# Surrogate-model predictions for real and hypothetical materials (not calculations)

1. β-Ga1.25Al0.75O3–β-AlGaO3 heterointerface on β-Al0.25Ga1.75O3(010): an ML model of a dielectric-dependent hybrid + spin-orbit coupling (remark: this method failed a lab check) hole barrier from the first layer into the second 0.03 eV